Values estimated by a neural network for known or invented materials (not calculations):

With ML-DFT-r2SCAN, we obtain for SmB3O6 (space group #15) an αe of 5.8.
Calculations on Y3IrAl3GeSn (space group #123) with ML-DFT-r2SCAN yield a R at λ = 633 nm of 47.9 %.
Calculations on CaCo5SnIrPd (space group #189) with ML-DFT-r2SCAN yield a product of resistivity and electron mean free path along the most favourable axis of 13.4 ×10⁻¹⁶ Ω m².
With ML-DFT-r2SCAN, we obtain for Ag2PtSe2 (space group Cmc21) a hole-polaron mass m_pol of 0.84 m0.
Calculations on SrZn4O5 (space group #8) with ML-DFT-HSE06 yield a total magnetic moment per atom of 0.000 Bohr magnetons per atom.
Calculations on a F interstitial in BaInF5 (space group #15) (Δμ at the growth limit of lowest defect ΔHf) with ML-r²SCAN with HSE06 band edges (remark: further charges may be stable) yield a defect formation energy ΔHD,q (q = +1, EF = EV) of 0.46 eV.
With ML-DFT-r2SCAN, we obtain for YSiZn2 (space group #63) an interband contribution to ε2 at 0.75 eV of 24.5.
Calculations on Y2AuRh3 (space group #194) with ML-DFT-r2SCAN yield an E_coh per atom of 5.43 eV per atom.
Calculations on ScRhIrSi2 (space group #119) with ML-DFT-r2SCAN yield a density of states at the Fermi energy including spin-orbit interaction of 0.385 per eV per atom.
Calculations on the (0 1 1) facet of BaRh4 (space group #74) with ML-DFT-r2SCAN yield a tensile surface stress τ averaged over in-plane directions of 2.05 N/m.
Calculations on C8H8La2O4Se2 (space group #62) with ML-r²SCAN+rVV10 shifted to the HSE06 gap yield an ideal PCE at 0.5 μm absorber thickness (direct transitions only) of 1.9 %.
With ML-DFT-r2SCAN, we obtain for K4Si7Ge2 (space group #166) a V/N of 26.6 Å³ per atom.
Calculations on B-terminated W2B(001) (CuAl2 type) covered by Sb(0001) with ML-r²SCAN+rVV10 (remark: this method failed a lab check) yield an effective work of adhesion min(W_sep, 2γ_metal) of 0.61 J/m^2.
With ML-DFT-r2SCAN, we obtain for ordered Mg0.2Zn0.8Al2O4 (space group #160) a V/N of 9.54 Å³ per atom.
Calculations on Pb3HgS4 (space group #31) (evaluated at temperature T = 300 K) with ML-DFT-r2SCAN yield a phonon frequency at which cumulative κ_lat reaches 50% of the total of 22.9 1/cm.
Calculations on CaMg2UN4 (space group #4) with ML-DFT-r2SCAN yield a Fröhlich polaron coupling constant for holes of 2.09.